Surrogate-model predictions

* diamond cubic silicon (Fd-3m), complex of substitutional aluminum and substitutional palladium: ML-HSE06 binding energy ((Al_Si-Pd_Si)⁻ from Al_Si⁻ + Pd_Si⁰, positive means attraction) 0.58 eV
* zinc blende SiGe, complex of germanium-site boron and lithium at an interstitial site, an ordered alloy: estimated HSE06 binding energy (Fermi level at the valence band maximum, positive means attraction) 0.3 eV
* monoclinic gallium(III) oxide, complex of gallium-site lutetium and gallium-site tin: ML-estimated HSE06 binding energy (Fermi level at the conduction band minimum, positive means attraction) -0.04 eV
* 2H-molybdenum disulphide (P63/mmc), complex of sulfur-site fluorine and molybdenum-site manganese: ML-predicted HSE06 binding energy ((F_S-Mn_Mo)⁰ from F_S⁰ + Mn_Mo⁰, positive means attraction) 0.64 eV
* cubic scandia (Ia-3), complex of scandium-site aluminum and scandium-site lanthanum: estimated HSE06 (remark: shallow levels aren't counted) (0/-) level relative to the valence band maximum 5.64 eV
* HfZrO4 (Pc), S on O's site next to Ti on Hf's site, an ordered alloy: ML-estimated HSE06 binding energy ((S_O-Ti_Hf)²⁺ from S_O²⁺ + Ti_Hf⁰, positive means attraction) 0.99 eV
* rock salt magnesia, complex of magnesium-site niobium and manganese at an interstitial site: surrogate HSE06 binding energy ((Nb_Mg-Mn_i)⁺ from Nb_Mg⁺ + Mn_i⁰, positive means attraction) 0.8 eV
* sapphire (aluminum oxide), complex of hydrogen at an interstitial site and potassium at an interstitial site: ML-predicted HSE06 binding energy (Fermi level in the middle of the gap, positive means attraction) -0.1 eV